ML-LDA gives a (001)-oriented surface of orthorhombic CaTh₂ZrGe₄ (space group Fddd) a specific surface energy of 1.12 J/m².
ML-r2SCAN+rVV10 predicts that rhombohedral KYSe₂ (space group R3̄m) (remark: without LO-TO splitting) has a highest optical phonon frequency at Γ of 205 cm^-1.
ML-HSE predicts that monoclinic NaMnP₂O₇ (space group C2) has an estimated band gap of 2.73 eV.
ML-r²SCAN gives amorphous Ta87Sr13 oxynitride with 16% N (remark: a learned potential made the glass) an estimated electronic gap counting tail states of 2.93 eV.